{"formula": "Na(110)/Sn-terminated 211 MAX-structured Ti2SnC(0001)", "xc": "ML-r²SCAN+rVV10", "remark": "this method failed a lab check", "work of separation [J/m²]": 1.41}
{"formula": "Pd(001)/niobium monoxide-structured NbO(110)", "xc": "ML-r²SCAN+rVV10", "remark": "this method failed a lab check", "work of separation [J/m²]": 3.66}
{"formula": "Sr(001)/scheelite-structured LiYF4(112)", "xc": "ML-r²SCAN+rVV10", "remark": "this method failed a lab check", "work of separation [J/m²]": 0.49}
{"formula": "Cd(0001)/rock salt-structured LiF(110)", "xc": "ML-r²SCAN+rVV10", "remark": "this method failed a lab check", "work of separation [J/m²]": 0.37}
{"formula": "Al(111)/rock salt-structured KBr(110)", "xc": "ML-r²SCAN+rVV10", "remark": "this method failed a lab check", "work of separation [J/m²]": 0.29}
{"formula": "Sc(0001)/ZrO2(−111) (baddeleyite type)", "xc": "ML-r²SCAN+rVV10", "remark": "this method failed a lab check", "work of separation [J/m²]": 2.42}
{"formula": "K(110) on YF3(001) (β-YF3 structure)", "xc": "ML-r²SCAN+rVV10", "remark": "this method failed a lab check", "work of separation [J/m²]": 0.53}
{"formula": "Al(111) on LaScO3(100) (orthorhombic perovskite structure)", "xc": "ML-r²SCAN+rVV10", "remark": "this method failed a lab check", "work of separation [J/m²]": 1.28}
{"formula": "Cu(001)/B-terminated aluminium diboride-structured AlB2(10−14)", "xc": "ML-r²SCAN+rVV10", "remark": "this method failed a lab check", "work of separation [J/m²]": 2.95}
{"formula": "Ru(0001)/niobium monoxide-structured NbO(110)", "xc": "ML-r²SCAN+rVV10", "remark": "this method failed a lab check", "work of separation [J/m²]": 3.77}
{"formula": "Au(001) on NaF(110) (rock salt structure)", "xc": "ML-r²SCAN+rVV10", "remark": "this method failed a lab check", "work of separation [J/m²]": 0.53}
{"formula": "Re(0001)/Zr-terminated orthorhombic perovskite-structured SrZrO3(101)", "xc": "ML-r²SCAN+rVV10", "remark": "this method failed a lab check", "work of separation [J/m²]": 1.59}
{"formula": "Na(110)/TiO2-terminated cubic perovskite-structured BaTiO3(001)", "xc": "ML-r²SCAN+rVV10", "remark": "this method failed a lab check", "work of separation [J/m²]": 1.44}
{"formula": "Cu(111)/zabuyelite-structured Li2CO3(001)", "xc": "ML-r²SCAN+rVV10", "remark": "this method failed a lab check", "work of separation [J/m²]": 0.41}
{"formula": "Ce(111)/C(001) (diamond type)", "xc": "ML-r²SCAN+rVV10", "remark": "this method failed a lab check", "work of separation [J/m²]": 3.92}
{"formula": "TiN(001)/C-terminated antiperovskite-structured Ti3AlC(001)", "xc": "ML-r²SCAN+rVV10", "remark": "this method failed a lab check", "work of separation [J/m²]": 2.18}
{"formula": "CuZn(110)/CuAl2-structured Ta2Si(112)", "xc": "ML-r²SCAN+rVV10", "remark": "this method failed a lab check", "work of separation [J/m²]": 3.34}
{"formula": "Tl(0001)/Al2O3(11−20) (corundum type)", "xc": "ML-r²SCAN+rVV10", "remark": "this method failed a lab check", "work of separation [J/m²]": 0.48}
{"formula": "Sn(100) on VN(110) (rock salt structure)", "xc": "ML-r²SCAN+rVV10", "remark": "this method failed a lab check", "work of separation [J/m²]": 1.78}
{"formula": "AgMg(110) on SnO2(100) (rutile structure)", "xc": "ML-r²SCAN+rVV10", "remark": "this method failed a lab check", "work of separation [J/m²]": 2.03}
{"formula": "Al3Sc(111)/fluorite-structured BaF2(110)", "xc": "ML-r²SCAN+rVV10", "remark": "this method failed a lab check", "work of separation [J/m²]": 0.51}
{"formula": "Sb(0001) on Ti-ended Ti5Si3(0001) (Mn5Si3 structure)", "xc": "ML-r²SCAN+rVV10", "remark": "this method failed a lab check", "work of separation [J/m²]": 1.94}
{"formula": "La(001) on TiC(110) (rock salt structure)", "xc": "ML-r²SCAN+rVV10", "remark": "this method failed a lab check", "work of separation [J/m²]": 3.58}
{"formula": "Ag(111)/scheelite-structured LiYF4(101)", "xc": "ML-r²SCAN+rVV10", "remark": "this method failed a lab check", "work of separation [J/m²]": 0.38}
{"formula": "In(101)/cuprite-structured Cu2O(111)", "xc": "ML-r²SCAN+rVV10", "remark": "this method failed a lab check", "work of separation [J/m²]": 1.31}
{"formula": "Sn(100) on Nb2C(0001) (anti-CdI2 structure)", "xc": "ML-r²SCAN+rVV10", "remark": "this method failed a lab check", "work of separation [J/m²]": 3.31}
{"formula": "Mg(0001)/rock salt-structured BaO(110)", "xc": "ML-r²SCAN+rVV10", "remark": "this method failed a lab check", "work of separation [J/m²]": 1.09}
{"formula": "Nb(110) on Ta-ended TaN(10−12) (tungsten carbide structure)", "xc": "ML-r²SCAN+rVV10", "remark": "this method failed a lab check", "work of separation [J/m²]": 4.16}
{"formula": "NiAl(110)/TiSi2(001) (C49 type)", "xc": "ML-r²SCAN+rVV10", "remark": "this method failed a lab check", "work of separation [J/m²]": 2.94}
{"formula": "Cr(110)/B-terminated aluminium diboride-structured ZrB2(0001)", "xc": "ML-r²SCAN+rVV10", "remark": "this method failed a lab check", "work of separation [J/m²]": 5.83}
{"formula": "Mo(110) on RuB2(110) (ruthenium diboride structure)", "xc": "ML-r²SCAN+rVV10", "remark": "this method failed a lab check", "work of separation [J/m²]": 4.99}
{"formula": "Co(0001)/anti-CdI2-structured Ta2C(0001)", "xc": "ML-r²SCAN+rVV10", "remark": "this method failed a lab check", "work of separation [J/m²]": 5.37}